All values below are estimates from a machine-learned model of what the named method would give, not calculations or measurements. Some random noise has been added.

The binding energy Eb (isolated defects minus complex) for neutral pair from neutral constituents for Zn on Ge's site next to interstitial Cl in diamond-cubic Ge (Fd-3m), according to ML-predicted HSE06 hybrid DFT, is 0.9 eV.
Modelling an extra tungsten atom between lattice sites trapped by a cluster of two Al substituted next to a vacancy in diamond-cubic germanium with ML-predicted HSE06 hybrid DFT, one finds that the incremental binding energy (separate cluster and interstitial minus the combined complex, all neutral) is 3.12 eV.
The ML-predicted HSE06 hybrid DFT binding energy (positive if they attract) (between neutral defects) for a Mg_Ge-Br_Si pair in zinc-blende SiGe (No. 216, an ordered alloy) is 3.5 eV.
Property: binding energy (positive if they attract) (between neutral defects); system: H on Si's site next to interstitial Na in diamond cubic Si (Fd-3m); ML-predicted HSE06 hybrid DFT value: 2.4 eV.
Within the ML-predicted HSE06 hybrid DFT approximation, the total binding energy (fully separated minus clustered, neutral charge states throughout) for a vacancy decorated with one C and two N on adjacent substitutional sites in diamond cubic elemental silicon takes the value about 5.2 eV.
ML-predicted HSE06 hybrid DFT predicts the binding energy E_b (positive = bound) for neutral defects for Cu on Si's site next to Cu on Si's site in zinc-blende SiGe (F-43m, an ordered alloy) to be 0.2 eV.
The ML-predicted HSE06 hybrid DFT data give the interstitial binding energy (relative to the existing neutral cluster and a distant neutral interstitial, positive if bound) for the Zr_i defect bound to a vacancy decorated with one Zn on adjacent substitutional sites in diamond cubic Si (Fd-3m) as 2.98 eV.
Modelling the defect in silicon (Si) made by adding sulfur at an interstitial site to a dopant-vacancy complex of composition S2V with ML-predicted HSE06 hybrid DFT, one finds that the trap binding energy (last interstitial only, all species neutral, positive if trapped) is 4.7 eV.
Note on the SnIn3V cluster in Ge: overall cluster binding energy (all species neutral, positive when more stable than the fully separated parts) with ML-predicted HSE06 hybrid DFT is about 3.70 eV.
The ML-predicted HSE06 hybrid DFT pair binding energy for neutral defects (> 0 is attractive) for O on Si's site next to interstitial C in zinc-blende SiGe (F-43m, an ordered alloy) is 2.9 eV.
We report the ML-predicted HSE06 hybrid DFT capture energy (drop in energy on adding one neutral interstitial to the neutral cluster) for copper at an interstitial site held at a single Se2V defect in diamond-cubic Ge (Fd-3m) as 2.7 eV.
For the binding energy of the complex (positive if bound) for neutral pair from neutral constituents of the V_Ge-Ba_Si complex in zinc-blende SiGe (F-43m, modeled as an ordered alloy), ML-predicted HSE06 hybrid DFT yields 2.6 eV.
The entry for As on Si's site next to Sb on Si's site in zinc-blende SiGe (F-43m, an ordered alloy) records the ML-predicted HSE06 hybrid DFT E_b (positive if bound) for neutral defects as 0.5 eV.
The complex binding energy (positive if bound) for neutral defects for Al on Ge's site next to Mn on Ge's site in diamond-cubic Ge (Fd-3m), according to ML-predicted HSE06 hybrid DFT, is 0.0 eV.
The ML-predicted HSE06 hybrid DFT result for the total vacancy-dopant binding energy of a vacant site bordered by three Be and one Ga in substitutional positions in diamond cubic Si (Fd-3m) (remark: all defects neutral) is about 5.4 eV.
The predicted binding energy Eb for neutral pair from neutral constituents (energy cost of separating the pair) for the Li–Al complex (Li_Si–Al_i) in zincblende Si0.5Ge0.5 (modeled as an ordered alloy), using ML-predicted HSE06 hybrid DFT, is about 3.0 eV.
The ML-predicted HSE06 hybrid DFT number for the pairing energy (> 0 is attractive) for neutral pair from neutral constituents of Hf on Si's site next to Sn on Si's site in zinc-blende SiGe (F-43m, an ordered alloy) is about 0.3 eV.
For a Cu interstitial defect paired with a substitutional F impurity at the Si site in zinc-blende SiGe (ordered arrangement of the alloy atoms), we find the ML-predicted HSE06 hybrid DFT binding energy of the complex (neutral pair from neutral constituents, energy cost of separating the pair) to be 2.4 eV.
